All values below are estimates from a machine-learned model of what the named method would give, not calculations or measurements. Some random noise has been added.

Next is one Co atom in an interstitial position at the Ge(110) face beneath a layer of Au (remark: an idealized interface), where surrogate r2SCAN puts the bulk-to-interface segregation energy at about -1.1 eV.
For the pairwise binding energy for the first-neighbour pair formed by substitutional Al on the Ge site and the Ta_Si substitutional defect in SiGe, ordered as zinc blende (the real alloy is random) (remark: all defects neutral), the surrogate HSE06 value is 0.56 eV.
For Bi(0001) on fluorite-type NiSi2(110) with 1.29 ML of Cl where the two meet (remark: not checked against measurements), surrogate r2SCAN gives the interfacial work of separation as about 0.00 J/m².
The short answer is that the surrogate r2SCAN best-site segregation energy (interface minus semiconductor interior) for the Cr (bcc)/Ge(111) interface with one Ga atom in place of a host Ge atom (remark: an idealized interface) is -0.6 eV.
Estimated pair dissociation energy (energy needed to split the neutral pair into isolated neutral defects) for a complex of vanadium on the Si sublattice and the Nb-on-Si substitution at nearest-neighbour separation in SiC (F-43m) (surrogate HSE06): about 0.88 eV.
In surrogate r2SCAN, the segregation energy associated with one Fe atom in an interstitial position at the boundary between Si(001) and a film of Pd (remark: an idealized interface) is -1.8 eV.
We consider a vacancy whose nearest neighbours include three Sn in Si with a single Sc interstitial attached, for which the surrogate HSE06 capture energy (drop in energy on adding one neutral interstitial to the neutral cluster) is 1.7 eV.
The relaxed work of separation (cost per unit area of detaching the film, with the impurity on the more favourable face) that surrogate r2SCAN+rVV10 assigns to a layer of Ru(0001) on a substrate of La2SiO5(-101) (X1 oxyorthosilicate structure) with B at an areal density of 2.8 nm^-2 sandwiched between them (remark: this method failed a lab check: a work of adhesion's change between two substrates) is 1.1 J/m2.
The bulk-to-interface segregation energy obtained with surrogate r2SCAN for a single Hf interstitial at the amorphous Mg0.8Al0.2O1.1/Si(001) interface (remark: an idealized interface; a learned potential made the glass) is -0.2 eV.
The surrogate r2SCAN number for the relaxed work of separation (impurity left on the energetically preferred surface) of a layer of NiAl(110) on a substrate of Si-ended 312 MAX-type Ti3SiC2(0001) with 10.1 atoms of P per square nanometre sandwiched between them (remark: not checked against measurements) is about 0.8 J/m2.
Surrogate r2SCAN+rVV10 | the Ta(110)/ZrN(001) (rock salt structure) junction incorporating an amount of N equivalent to 1/2 ML (remark: this method has passed no lab check, and failed one on pairs that react) | relaxed separation work | 2.26 J/m2
In the surrogate r2SCAN description of Mo(110) on W2C(111) (ζ-Fe2N structure) with 6.1e14 O atoms per square centimetre between them (remark: not checked against measurements), the work of separation is 2.5 J/m².
